| compound | functional | remark | unrelaxed work of separation [J/m²] |
|---|---|---|---|
| Al3Ga on amorphous ZrO2 | ML-r²SCAN | a learned potential made the glass | 1.99 |
| interface between Mg3Sc and amorphous Al2O3 | ML-r²SCAN | a learned potential made the glass | 1.92 |
| interface between CoPt and amorphous ZrO2 | ML-r²SCAN | a learned potential made the glass | 1.76 |
| interface between largely disordered Al3Ni and amorphous ZrO2 | ML-r²SCAN | a learned potential made the glass | 2.20 |
| interface between ReGa and amorphous HfSiO4 | ML-r²SCAN | a learned potential made the glass | 0.45 |
| crystalline NbMo on amorphous Al2O3 | ML-r²SCAN | a learned potential made the glass | 2.48 |
| interface between largely disordered AgTi and amorphous ZrO2, with 7 interfacial O atoms per nm² | ML-r²SCAN | a learned potential made the glass | 3.96 |
| largely disordered AgOs on amorphous ZrO2 | ML-r²SCAN | a learned potential made the glass | 1.09 |
| interface between crystalline Mo3WN4 and amorphous Al2O3 | ML-r²SCAN | a learned potential made the glass | 1.68 |
| largely disordered CrHf on amorphous Al2O3 | ML-r²SCAN | a learned potential made the glass | 4.17 |
| interface between crystalline Ir3Ni and amorphous Al2O3 | ML-r²SCAN | a learned potential made the glass | 1.26 |
| crystalline MoSr on amorphous Al2O3 | ML-r²SCAN | a learned potential made the glass | 2.74 |